Machine-learning estimates for known or invented materials.

Q: What does an ML model of a dielectric-dependent hybrid + SOC give for the PbHfO3/KNbO3 heterojunction grown on BiAl0.75Sc0.25O3(001) (remark: this method failed a lab check)?
A: The Ec(KNbO3) - Ec(PbHfO3) is -1.14 eV.

Q: What does ML-r2SCAN give for a (011)-oriented MnCoAl5 surface in Cmcm?
A: The surface energy σ is 1.58 J/m2.

Q: What does ML-HSE06 give for a (100)-oriented AgAsSe3 surface in P212121 (from the bulk band edges)?
A: The ionisation energy is 5.74 eV.

Q: What does an ML model of a learned potential give for Te0.68Ge0.26As0.06 glass?
A: The density is 5.30 g/cm3.

Q: What does ML-r2SCAN+rVV10 give for BL CrOBr (remark: this method failed a lab check)?
A: The work of separation is 0.251 J/m2.

Q: What does ML-r2SCAN with hybrid band edges give for amorphous Ti2Lu2O7 on 4H-SiC (remark: a learned potential made the glass; this method failed a lab check)?
A: The conduction band offset (CBO, barrier for electrons) is -0.15 eV.

Task: estimate the ML-r2SCAN result for Ba3Sm4O9 in R3 (remark: 4f levels left out).
Answer: estimated energy gap 3.87 eV

Q: What does ML-r2SCAN give for CePtAs in Pnma (remark: without LO-TO splitting)?
A: The highest phonon wavenumber at q = 0 (without LO–TO splitting) is 203 1/cm.